Rough figures, taken from calculations and perturbed at random.

The table lists the approximate hybrid DFT (HSE06) metastable transition level below conduction band (+2/+1) for the N–Mg complex (N_O–Mg_Zn) in monoclinic IGZO (P2/m, no. 10, an ordered alloy) as 1.53 eV.
Our approximate hybrid DFT (HSE06) estimate of the metastable transition level below conduction band (+2/+1) for the As–As complex (As_Si–As_Si) in quartz (silica) (P3221, no. 154) is about 4.79 eV.
This section concerns the H–Mg complex (H_i–Mg_Hf) in monoclinic hafnium oxide, whose metastable transition level below conduction band (-2/-3) in approximate hybrid DFT (HSE06) is about 2.08 eV.
In approximate hybrid DFT (HSE06), the metastable transition level below conduction band (+3/+2) associated with the Zr–C complex (Zr_Hf–C_O) in o-hafnium oxide (Pca21, no. 29) is 2.84 eV.
The short answer is that the approximate hybrid DFT (HSE06) metastable transition level below conduction band (+2/+1) for the Be–B complex (Be_i–B_Ga) in wurtzite gallium nitride is 0.2 eV.
In this work, the metastable transition level below conduction band (-3/-4) for the Ta–F complex (Ta_Hf–F_O) in monoclinic ordered Hf0.5Zr0.5O2 (Pc, no. 7, an ordered alloy) at the approximate hybrid DFT (HSE06) level is about 0.34 eV.
[approximate hybrid DFT (HSE06)] The metastable transition level below conduction band (+3/+2) for the Ga–Al complex (Ga_i–Al_Ga) in β-gallium oxide is about 0.54 eV.
Using approximate hybrid DFT (HSE06), we find that the metastable transition level below conduction band (0/-1) for Ca on Zr's site next to Ta on Zr's site in monoclinic ZrO2 (P21/c) is 4.45 eV.
The short answer is that the approximate hybrid DFT (HSE06) metastable transition level below conduction band (+4/+3) for N on O's site next to a vacancy of O in InGaZnO4 (P2/m, an ordered alloy) (remark: the host may rearrange around N_O–v_O(+4); N_O–v_O(+4) may not be converged) is about 2.3 eV.
The approximate hybrid DFT (HSE06) functional places the metastable transition level below conduction band (+3/+2) for Be on Ga's site next to S on O's site in β-Ga2O3 (C2/m) at 1.5 eV.
Our approximate hybrid DFT (HSE06) estimate of the metastable transition level below conduction band (0/-1) for H at an interstitial site in alpha-quartz silica is 3.31 eV.
The approximate hybrid DFT (HSE06) metastable transition level below conduction band (+2/+1) for the Se–O complex (Se_P–O_P) in zinc blende indium phosphide (F-43m, no. 216) is 0.63 eV.
Going by approximate hybrid DFT (HSE06), the metastable transition level below conduction band (0/-1) for the O–H complex (O_i–H_i) in zinc blende Si0.5Ge0.5 (F-43m, no. 216, an ordered alloy) should be about 0.8 eV.
